* AlxGa1−xP (x = 0.6875)/AlAs heterojunction on a (001) Zn0.75Cd0.25Se substrate: ML-HSE06 + spin-orbit coupling (remark: this method failed a lab check) VBO (Al0.6875Ga0.3125P − AlAs) -0.10 eV
* InxAl1−xAs (x = 0.5625)/MgSe1−xTex (x = 0.25) heterojunction on a (001) GaAs substrate: ML-HSE06 + spin-orbit coupling (remark: this method failed a lab check) VBO (In0.5625Al0.4375As − MgSe0.75Te0.25) 0.95 eV
* ZnTe/GaAs1−xSbx (x = 0.9375) heterojunction on a (001) GaSb substrate: ML-HSE06 + spin-orbit coupling (remark: this method failed a lab check) VBO (ZnTe − GaAs0.0625Sb0.9375) -0.71 eV
* ZnxCd1−xS (x = 0.4375)/AlAs1−xPx (x = 0.625) heterojunction on a (110) Ge substrate: ML-HSE06 + spin-orbit coupling (remark: this method failed a lab check) VBO (Zn0.4375Cd0.5625S − AlAs0.375P0.625) -0.93 eV
* ZnS0.4375Te0.5625/In0.375Ga0.625P on GaAs(001): ML-HSE06 + spin-orbit coupling (remark: this method failed a lab check) VBO (ZnS0.4375Te0.5625 − In0.375Ga0.625P) 0.22 eV
* AlxGa1−xN (x = 0.25)/Mg0.375Cd0.0625Zn0.5625O heterojunction on a (0001) ZnO substrate: ML-HSE06 + spin-orbit coupling (remark: this method failed a lab check) VBO (Al0.25Ga0.75N − Mg0.375Cd0.0625Zn0.5625O) 0.17 eV
* InxAl1−xSb (x = 0.0625)/In0.1875Al0.75Ga0.0625As0.9375Sb0.0625 heterojunction on a (001) GaAs substrate: ML-HSE06 + spin-orbit coupling (remark: this method failed a lab check) VBO (In0.0625Al0.9375Sb − In0.1875Al0.75Ga0.0625As0.9375Sb0.0625) 0.99 eV
* In0.625Al0.375As0.75Sb0.25/CdSe0.9375Te0.0625 on GaSb(001): ML-HSE06 + spin-orbit coupling (remark: this method failed a lab check) VBO (In0.625Al0.375As0.75Sb0.25 − CdSe0.9375Te0.0625) 0.82 eV
* HgxCd1−xTe (x = 0.3125)/CdTe heterojunction on a (001) Zn0.125Cd0.875Te substrate: ML-HSE06 + spin-orbit coupling (remark: this method failed a lab check) VBO (Hg0.3125Cd0.6875Te − CdTe) 0.17 eV
* InxGa1−xAs (x = 0.75)/InAs1−xPx (x = 0.6875) heterojunction on a (110) InP substrate: ML-HSE06 + spin-orbit coupling (remark: this method failed a lab check) VBO (In0.75Ga0.25As − InAs0.3125P0.6875) 0.32 eV
* CdSe/Hg0.25Cd0.25Mg0.5S0.4375Se0.5625 heterojunction on a (001) GaSb substrate: ML-HSE06 + spin-orbit coupling (remark: this method failed a lab check) VBO (CdSe − Hg0.25Cd0.25Mg0.5S0.4375Se0.5625) 0.25 eV
* GaAs1−xSbx (x = 0.6875)/In0.5Al0.375Ga0.125As heterojunction on a (001) InAs substrate: ML-HSE06 + spin-orbit coupling (remark: this method failed a lab check) VBO (GaAs0.3125Sb0.6875 − In0.5Al0.375Ga0.125As) 0.57 eV
* InAs0.875Sb0.125/In0.6875Ga0.3125As0.6875Sb0.3125 on InAs(001): ML-HSE06 + spin-orbit coupling (remark: this method failed a lab check) VBO (InAs0.875Sb0.125 − In0.6875Ga0.3125As0.6875Sb0.3125) -0.13 eV
* GaAs1−xSbx (x = 0.3125)/Al0.4375Ga0.5625As0.75Sb0.25 heterojunction on a (110) InP substrate: ML-HSE06 + spin-orbit coupling (remark: this method failed a lab check) VBO (GaAs0.6875Sb0.3125 − Al0.4375Ga0.5625As0.75Sb0.25) 0.25 eV
* GaAs1−xPx (x = 0.4375)/GaAs1−xPx (x = 0.1875) heterojunction on a (001) GaAs substrate: ML-HSE06 + spin-orbit coupling (remark: this method failed a lab check) VBO (GaAs0.5625P0.4375 − GaAs0.8125P0.1875) -0.07 eV
* Zn0.5625Mg0.4375S0.8125Se0.1875/GaAs1−xSbx (x = 0.25) heterojunction on a (110) Ge substrate: ML-HSE06 + spin-orbit coupling (remark: this method failed a lab check) VBO (Zn0.5625Mg0.4375S0.8125Se0.1875 − GaAs0.75Sb0.25) -2.19 eV
* Si1−xGex (x = 0.875)/Si1−xGex (x = 0.21875) heterojunction on a (001) Si substrate: ML-HSE06 + spin-orbit coupling (remark: this method failed a lab check) VBO (Si0.125Ge0.875 − Si0.78125Ge0.21875) 0.69 eV
* AlxGa1−xP (x = 0.25)/InxGa1−xAs (x = 0.0625) heterojunction on a (001) AlAs0.1875P0.8125 substrate: ML-HSE06 + spin-orbit coupling (remark: this method failed a lab check) VBO (Al0.25Ga0.75P − In0.0625Ga0.9375As) -0.79 eV
* GaAs1−xSbx (x = 0.6875)/InAs1−xPx (x = 0.0625) heterojunction on a (001) In0.4375Al0.5625As substrate: ML-HSE06 + spin-orbit coupling (remark: this method failed a lab check) VBO (GaAs0.3125Sb0.6875 − InAs0.9375P0.0625) 0.46 eV
* InxAl1−xAs (x = 0.8125)/In0.75Ga0.25As0.5P0.5 heterojunction on a (001) InP substrate: ML-HSE06 + spin-orbit coupling (remark: this method failed a lab check) VBO (In0.8125Al0.1875As − In0.75Ga0.25As0.5P0.5) 0.18 eV
* GaN/In0.0625Al0.25Ga0.6875N on GaN(0001): ML-HSE06 + spin-orbit coupling (remark: this method failed a lab check) VBO (GaN − In0.0625Al0.25Ga0.6875N) 0.10 eV
* In0.375Al0.625As0.375Sb0.625/In0.5625Al0.4375As on GaAs0.375Sb0.625(001): ML-HSE06 + spin-orbit coupling (remark: this method failed a lab check) VBO (In0.375Al0.625As0.375Sb0.625 − In0.5625Al0.4375As) 0.60 eV
* InAs1−xPx (x = 0.5)/AlAs1−xSbx (x = 0.8125) heterojunction on a (001) InAs substrate: ML-HSE06 + spin-orbit coupling (remark: this method failed a lab check) VBO (InAs0.5P0.5 − AlAs0.1875Sb0.8125) -0.25 eV
* Al0.625Ga0.375As0.3125P0.6875/InxAl1−xP (x = 0.75) heterojunction on a (001) GaAs substrate: ML-HSE06 + spin-orbit coupling (remark: this method failed a lab check) VBO (Al0.625Ga0.375As0.3125P0.6875 − In0.75Al0.25P) -0.02 eV
* ZnxMg1−xSe (x = 0.25)/In0.4375Al0.1875Ga0.375As0.375P0.625 heterojunction on a (001) In0.375Al0.625As substrate: ML-HSE06 + spin-orbit coupling (remark: this method failed a lab check) VBO (Zn0.25Mg0.75Se − In0.4375Al0.1875Ga0.375As0.375P0.625) -1.30 eV
* AlAs1−xPx (x = 0.4375)/MgS1−xSex (x = 0.1875) heterojunction on a (110) GaAs substrate: ML-HSE06 + spin-orbit coupling (remark: this method failed a lab check) VBO (AlAs0.5625P0.4375 − MgS0.8125Se0.1875) 1.91 eV
* InAs/In0.375Al0.625As0.9375P0.0625 heterojunction on a (001) GaSb substrate: ML-HSE06 + spin-orbit coupling (remark: this method failed a lab check) VBO (InAs − In0.375Al0.625As0.9375P0.0625) 0.09 eV
* In0.1875Al0.125Ga0.6875As0.75P0.25/InAs1−xPx (x = 0.4375) heterojunction on a (001) Al0.625Ga0.375As substrate: ML-HSE06 + spin-orbit coupling (remark: this method failed a lab check) VBO (In0.1875Al0.125Ga0.6875As0.75P0.25 − InAs0.5625P0.4375) -0.24 eV
* GaAs1−xSbx (x = 0.25)/Al0.0625Ga0.9375As0.4375P0.5625 heterojunction on a (001) GaAs substrate: ML-HSE06 + spin-orbit coupling (remark: this method failed a lab check) VBO (GaAs0.75Sb0.25 − Al0.0625Ga0.9375As0.4375P0.5625) 0.58 eV
* GaAs/In0.3125Al0.6875As on Al0.4375Ga0.5625As(001): ML-HSE06 + spin-orbit coupling (remark: this method failed a lab check) VBO (GaAs − In0.3125Al0.6875As) 0.25 eV
* In0.25Ga0.75As/AlAs0.25P0.75 on GaAs(001): ML-HSE06 + spin-orbit coupling (remark: this method failed a lab check) VBO (In0.25Ga0.75As − AlAs0.25P0.75) 0.91 eV
* Al0.0625Ga0.9375As0.5P0.375Sb0.125/AlxGa1−xAs (x = 0.25) heterojunction on a (001) GaAs0.6875Sb0.3125 substrate: ML-HSE06 + spin-orbit coupling (remark: this method failed a lab check) VBO (Al0.0625Ga0.9375As0.5P0.375Sb0.125 − Al0.25Ga0.75As) 0.15 eV